Learned estimates of DFT results for known or invented materials.

Calculations on Br on the S site (Br_S) in Al4P6S18 [No. 5] with ML-DD-RSH-CAM (remark: further charges may be stable) yield a (−/0) level relative to the valence band maximum of 2.3 eV.